# Properties predicted by machine learning for possibly hypothetical materials

According to ML-DFT-r2SCAN, Nb$_2$ZnBi$_6$Pd$_6$ [P4/mmm] has a single-crystal elastic constant C13 of 68 GPa.
According to ML-DFT-r2SCAN, Hf2MoGa [P4/mmm] has a single-crystal elastic constant C13 of 99 GPa.
At the ML-DFT-r2SCAN level, FeAl$_9$Y$_2$ [P4/mmm] shows a single-crystal elastic constant C13 of 48 GPa.
At the ML-r2SCAN+rVV10 level, PdTeSe$_4$ [P$\bar{1}$] shows a single-crystal elastic constant C13 of 16 GPa.
At the ML-DFT-r2SCAN level, Mn3Ru4Ga [Pmmm] shows a single-crystal elastic constant C13 of 155 GPa.
At the ML-DFT-r2SCAN level, V$_8$Mn [I4/mmm] shows a single-crystal elastic constant C13 of 111 GPa.
According to ML-DFT-r2SCAN, GaF3 [P-1] has a single-crystal elastic constant C13 of 26 GPa.
According to ML-DFT-r2SCAN, Ta$_6$SeBi$_2$ [P$\bar{6}$2m] has a single-crystal elastic constant C13 of 89 GPa.